tetragonal WSi2(001) contact to β-BaO2H2(001)
functional: ML-r2SCAN+rVV10 with HSE06 band edges
remark: this method failed a lab check
n-SBH: 2.56 eV

rock-salt TbAs(100) contact to cubic SiC2N4(100)
functional: ML-r2SCAN+rVV10 with HSE06 band edges
remark: this method failed a lab check; 4f levels left out
n-SBH: 3.05 eV

fcc Pd(110) contact to tetragonal MgAs4(100), fit 2
functional: ML-r2SCAN+rVV10 with HSE06 band edges
remark: this method failed a lab check
n-SBH: 0.85 eV

orthorhombic PtSi(101) contact to cubic BaSnO3(110)
functional: ML-r2SCAN+rVV10 with HSE06 band edges
remark: this method failed a lab check
n-SBH: -0.35 eV

hexagonal Be(0001) contact to rhombohedral RbLaS2(0001)
functional: ML-r2SCAN+rVV10 with HSE06 band edges
remark: this method failed a lab check
n-SBH: 3.20 eV

β-Mo2N(001) contact to tetragonal LuVO4(100)
functional: ML-r2SCAN+rVV10 with HSE06 band edges
remark: this method failed a lab check
n-SBH: 0.43 eV

rhombohedral Bi(0001) contact to tetragonal CdAs2(100)
functional: ML-r2SCAN+rVV10 with HSE06 band edges
remark: this method failed a lab check
n-SBH: 0.31 eV

cubic LaMg2(111) contact to orthorhombic Sr2PdO3(001)
functional: ML-r2SCAN+rVV10 with HSE06 band edges
remark: this method failed a lab check
n-SBH: 0.40 eV

cubic CoSi(100) contact to tetragonal AlInAs2(100) [zincblende (110)]
functional: ML-r2SCAN+rVV10 with HSE06 band edges
remark: this method failed a lab check
n-SBH: 0.65 eV

orthorhombic Co2Si(100) contact to cubic SrF2(111)
functional: ML-r2SCAN+rVV10 with HSE06 band edges
remark: this method failed a lab check
n-SBH: 2.76 eV

tetragonal HfSiS(001) contact to PbFCl-type BaHCl(001)
functional: ML-r2SCAN+rVV10 with HSE06 band edges
remark: this method failed a lab check
n-SBH: 2.73 eV

cubic TiRu(110) contact to hexagonal LiO(10-10)
functional: ML-r2SCAN+rVV10 with HSE06 band edges
remark: this method failed a lab check
n-SBH: 2.23 eV

cubic CoSi2(110) contact to rhombohedral LaCuO2(01-12)
functional: ML-r2SCAN+rVV10 with HSE06 band edges
remark: this method failed a lab check
n-SBH: 1.73 eV

D022 NbGa3(101) contact to perovskite GdScO3(001)
functional: ML-r2SCAN+rVV10 with HSE06 band edges
remark: this method failed a lab check; 4f levels left out
n-SBH: 2.68 eV

Pnma CoB(001) on R3c LiNbO3(11-20)
functional: ML-r2SCAN+rVV10 with HSE06 band edges
remark: this method failed a lab check
n-SBH: 1.04 eV

cubic HoTe(100) contact to rhombohedral Sr3P2O8(01-12), fit 2
functional: ML-r2SCAN+rVV10 with HSE06 band edges
remark: this method failed a lab check; 4f levels left out
n-SBH: 2.13 eV

Fm-3m Co2FeAl(111) on Pmn21 Ag3PS4(100)
functional: ML-r2SCAN+rVV10 with HSE06 band edges
remark: this method failed a lab check
n-SBH: 1.19 eV

hexagonal Mg(10-10) contact to tetragonal ThOTe(001)
functional: ML-r2SCAN+rVV10 with HSE06 band edges
remark: this method failed a lab check
n-SBH: -0.33 eV

cubic TaC(100) contact to tetragonal Tb2O2Te(101)
functional: ML-r2SCAN+rVV10 with HSE06 band edges
remark: this method failed a lab check; 4f levels left out
n-SBH: 0.82 eV

orthorhombic Ag3Sn(001) contact to tetragonal Cu2CdGeSe4(103)
functional: ML-r2SCAN+rVV10 with HSE06 band edges
remark: this method failed a lab check
n-SBH: 0.19 eV

monoclinic Ni3Sn4(100) contact to tetragonal MnO2(100)
functional: ML-r2SCAN+rVV10 with HSE06 band edges
remark: this method failed a lab check
n-SBH: 0.27 eV

hexagonal Zn(0001) contact to tetragonal SnO2(100)
functional: ML-r2SCAN+rVV10 with HSE06 band edges
remark: this method failed a lab check
n-SBH: -0.42 eV

Pm-3m Ti3AlN(110) on P63/mmc CaGa2P2(10-10)
functional: ML-r2SCAN+rVV10 with HSE06 band edges
remark: this method failed a lab check
n-SBH: 1.13 eV

Fm-3m PtSn2(111) on Pna21 BiInO3(100)
functional: ML-r2SCAN+rVV10 with HSE06 band edges
remark: this method failed a lab check
n-SBH: 1.46 eV

Im-3m Ta(110) on I-42d CaGeN2(001)
functional: ML-r2SCAN+rVV10 with HSE06 band edges
remark: this method failed a lab check
n-SBH: 1.75 eV

hexagonal NbN(10-10) contact to cubic FeSi(100)
functional: ML-r2SCAN+rVV10 with HSE06 band edges
remark: this method failed a lab check
n-SBH: 0.77 eV

fcc Al(110) contact to monoclinic AlNbO4(110)
functional: ML-r2SCAN+rVV10 with HSE06 band edges
remark: this method failed a lab check
n-SBH: 0.62 eV

orthorhombic Cu3Sn(100) contact to orthorhombic RuAs2(001)
functional: ML-r2SCAN+rVV10 with HSE06 band edges
remark: this method failed a lab check
n-SBH: 0.57 eV

fcc Cu(111) contact to cubic HfPdSn(100)
functional: ML-r2SCAN+rVV10 with HSE06 band edges
remark: this method failed a lab check
n-SBH: 0.22 eV

fcc Ni(110) contact to monoclinic BaBiO3(10-1)
functional: ML-r2SCAN+rVV10 with HSE06 band edges
remark: this method failed a lab check
n-SBH: -0.11 eV

cubic LuS(100) contact to monoclinic TaON(100)
functional: ML-r2SCAN+rVV10 with HSE06 band edges
remark: this method failed a lab check
n-SBH: 0.36 eV

Im-3m Nb(110) on Pnma MgB4(100)
functional: ML-r2SCAN+rVV10 with HSE06 band edges
remark: this method failed a lab check
n-SBH: 0.90 eV